Approximate values from a learned model for known or invented materials (not first-principles results).

[ML-PBEsol] MoZnC2 (R-3m), neutral C vacancy, C-rich: formation energy = -0.55 eV
[ML-r2SCAN] Hf₂Mg₂Bi₃AsO₁₂ (P1̄), neutral O vacancy (VO), under oxygen-rich conditions: formation energy = 3.33 eV
[ML-r2SCAN] Ga₅Ag₂ (C2/m), neutral Ag vacancy (VAg), under silver-rich conditions: formation energy = 0.30 eV
[ML-r2SCAN] LaCuZn11 (C2/m), neutral Cu vacancy, Cu-rich: formation energy = 0.83 eV
[ML-r2SCAN] MgPtGe (Pnma), neutral Pt vacancy (VPt), under platinum-rich conditions: formation energy = 1.94 eV
[ML-r2SCAN] GaAlBN₃ (Pmm2), neutral B vacancy (VB), under boron-rich conditions: formation energy = 6.68 eV
[ML-r2SCAN] Hf₂MoN (Cmcm), neutral N vacancy (VN), under nitrogen-rich conditions: formation energy = 4.10 eV
[ML-r2SCAN] Sr₃Ca₃In₂B₆O₁₈ (Cmm2), neutral B vacancy (VB), under boron-rich conditions: formation energy = 9.01 eV